Learned estimates of DFT results

## RbBO₂ in R3̄m
ML-r2SCAN results
distance to the next conduction band: 2.18 eV

## strontium gallium hafnium oxide (Sr₃Ga₂Hf₄O₁₄) in Pna2₁
ML-r2SCAN results
distance to the next conduction band: 0.27 eV

## sodium rhenium selenide (Na₅ReSe₆) in C2/m
ML-r2SCAN results
distance to the next conduction band: 0.21 eV

## intermetallic ThPdBi in F4̄3m
ML-r2SCAN+rVV10 results
distance to the next conduction band: 1.34 eV

## CsNaAl2Te2S2 in C2/c
ML-r2SCAN+rVV10 results
distance to the next conduction band: 0.40 eV

## NH₄Cd(HPO₄)(H₂PO₄) in P1
ML-r2SCAN+rVV10 results
distance to the next conduction band: 2.02 eV

## KHo2Ta3As2O14 in P21/c
ML-r2SCAN results
distance to the next conduction band: 0.03 eV

## Ca₂PbO₂Se₂ in C2/m
ML-r2SCAN results
distance to the next conduction band: 2.30 eV

## Dy(OH)2Br in P21/m
ML-r2SCAN+rVV10 results
distance to the next conduction band: 0.53 eV

## hafnium indium tin antimonide (HfIn₂SnSb₄) in I4̄2m
ML-r2SCAN+rVV10 results
distance to the next conduction band: 0.28 eV

## Sr₂Sn₄TeO₉ in P2₁/c
ML-r2SCAN results
distance to the next conduction band: 0.53 eV

## NaPTeS₂ in C2/m
ML-r2SCAN+rVV10 results
distance to the next conduction band: 0.44 eV

## cesium terbium selenide (CsTbSe₂) in P1
ML-r2SCAN+rVV10 results
distance to the next conduction band: 0.58 eV

## lithium erbium thulium oxide (Li₃ErTm₂O₆) in C2/c
ML-r2SCAN results
distance to the next conduction band: 0.53 eV

## cesium zinc beryllium fluoride (Cs₂Zn₂Be₃F₁₂) in P2₁3
ML-r2SCAN results
distance to the next conduction band: 1.15 eV

## colquiriite-type LiCaCoF₆
ML-r2SCAN results
distance to the next conduction band: 0.01 eV

## Mg₅Sb₂O₁₀ in Cmc2₁
ML-r2SCAN results
distance to the next conduction band: 1.00 eV

## indium aluminum selenide (InAlSe₂) in I4̄2d
ML-r2SCAN+rVV10 results
distance to the next conduction band: 0.61 eV

## Ac₂O₂(CN₂) in P3̄m1
ML-r2SCAN results
distance to the next conduction band: 1.22 eV

## In₂SiF₆ in P6₃mc
ML-r2SCAN results
distance to the next conduction band: 0.15 eV

## Be₃Cu₆Ge₆Pb₂O₂₃ in C2
ML-r2SCAN results
distance to the next conduction band: 0.05 eV

## KRbBaBr4 in P21/m
ML-r2SCAN+rVV10 results
distance to the next conduction band: 0.66 eV

## CsLiMg₂BeP₃ in P3
ML-r2SCAN+rVV10 results
distance to the next conduction band: 0.89 eV

## H12C13BrClO5 in P21
ML-r2SCAN+rVV10 results
distance to the next conduction band: 0.01 eV

## HeP2O3 in Fd-3m
ML-r2SCAN+rVV10 results
distance to the next conduction band: 0.02 eV

## Li₄FeSbTe₂O₁₂ in P1
ML-r2SCAN results
distance to the next conduction band: 1.30 eV

## H₁₈C₁₃I₂Br₂O₂ in P2₁/c
ML-r2SCAN+rVV10 results
distance to the next conduction band: 0.00 eV

## yttrium molybdenum oxide (Y₂Mo₃O₁₂) in P4̄2₁m
ML-r2SCAN results
distance to the next conduction band: 0.08 eV

## K₆CdPoBr₁₁ in P1
ML-r2SCAN+rVV10 results
distance to the next conduction band: 1.20 eV

## SeBrF in P2₁/c
ML-r2SCAN results
distance to the next conduction band: 0.01 eV

## potassium gallium sulfide (K₅Ga₃S₇) in C2/m
ML-r2SCAN+rVV10 results
distance to the next conduction band: 0.51 eV

## Rb₂SeCl₂Br₄ in I4/m
ML-r2SCAN+rVV10 results
distance to the next conduction band: 1.12 eV